Machine-learning estimates, not calculations

Formula & Symmetry & System & Theory & Remark & Result \\
\hline
silicon & - & P_Si-Co_i pair & surrogate HSE06 & shallow levels aren't counted & +1/0 level relative to the VBM 0.85 eV \\
4H-SiC & - & complex of Al at a Si site and Be at a C site & surrogate HSE06 & shallow levels aren't counted & -2/-3 ionization level above the VBM 2.8 eV \\
wurtzite GaN & - & first-neighbour pair formed by the As-on-N substitution and substitutional Zr on the Ga site & surrogate HSE06 & shallow levels aren't counted & +2/+1 thermodynamic level (from VBM) 0.03 eV \\
zinc-blende AlAs & - & Mn_i interstitial beside a C interstitial & surrogate HSE06 & shallow levels aren't counted & 0/-1 ionization level above the VBM 1.51 eV \\
alpha-quartz SiO2 & P3221 & Re substituting for Si next to an extra, interstitial Fe atom & ML-HSE06 & shallow levels aren't counted & 0/-1 thermodynamic level (from VBM) 6.13 eV \\
bixbyite In2O3 & - & S on O's site next to interstitial F & ML-HSE06 & shallow levels aren't counted & thermodynamic +5/+3 level above the valence band 1.01 eV \\
cubic diamond (C) & - & Mg on C's site next to interstitial Li & surrogate HSE06 & shallow levels aren't counted & position of the +1/0 level above the VBM 1.39 eV \\
bulk hexagonal BN & - & nitrogen replacing a boron atom next to silicon replacing a boron atom & surrogate HSE06 & shallow levels aren't counted & thermodynamic charge transition level (+1/0) from the valence band 3.1 eV \\
rutile TiO2 & - & Nb at a Ti site beside As at a Ti site & ML-estimated HSE06 & shallow levels aren't counted & 0/-1 thermodynamic level (from VBM) 3.21 eV \\
crystalline InGaZnO4, with Ga and Zn ordered in rows & - & complex of the P-on-In substitution and substitutional Ba on the Ga site at nearest-neighbour separation & ML-HSE06 & shallow levels aren't counted & transition level above valence band (+3/+2) 0.3 eV \\
α-Al2O3 & - & complex of zinc replacing an aluminum atom and an extra, interstitial manganese atom & ML-predicted HSE06 & shallow levels aren't counted & E(-1/-2) − E_VBM 7.6 eV \\
HfZrO4 & Pc & nearest-neighbour configuration of Ti occupying one Hf site and the Sr_Hf substitutional defect, an ordered alloy & ML-HSE06 & shallow levels aren't counted & location of ε(+1/0) above the valence band edge 0.64 eV \\
molybdenite (MoS2) & P63/mmc & Y on Mo's site next to interstitial Cl & surrogate HSE06 & shallow levels aren't counted & ε(0/-1) above the valence band maximum 0.28 eV \\
zinc-blende InP & F-43m & interstitial Co next to interstitial Fe & ML-predicted HSE06 & shallow levels aren't counted & +2/+1 level relative to the VBM 0.6 eV \\
HfO2 & Pca21 & Cd on Hf's site next to interstitial K & estimated HSE06 & shallow levels aren't counted & energy of the -1/-3 transition above the valence band top 5.91 eV \\
m-ZrO2 & - & single W atom replacing Zr directly beside Cu at an interstitial site & ML-predicted HSE06 & shallow levels aren't counted & transition level for -2/-3 relative to the VBM 5.12 eV \\
monoclinic gallium oxide & - & Ca-for-Ga substitution next to a vanadium interstitial & ML-estimated HSE06 hybrid DFT & shallow levels aren't counted & transition level ε(+2/+1) measured from the VBM 2.36 eV \\
orthorhombic Si2N2O & - & single O vacancy adjacent to Sn on the Si sublattice & estimated HSE06 & shallow levels aren't counted & energy of the -1/-2 transition above the valence band top 4.83 eV \\
β-Si3N4 & - & K replacing a Si atom paired with a Mn atom occupying a Si site & estimated HSE06 & shallow levels aren't counted & ε(0/-1) referenced to the valence band edge 1.58 eV \\
wurtzite AlN & - & Ga on N's site next to Sc on Al's site & ML-HSE06 & shallow levels aren't counted & transition level above valence band (0/-1) 3.51 eV \\
cubic GaP & - & Ni on Ga's site next to Re on Ga's site & ML-predicted HSE06 & shallow levels aren't counted & energy of the -1/-2 transition above the valence band top 2.16 eV \\
zircon, ZrSiO4 & - & H interstitial beside In replacing a Si atom & estimated HSE06 & shallow levels aren't counted & transition level above valence band (+1/0) 0.35 eV \\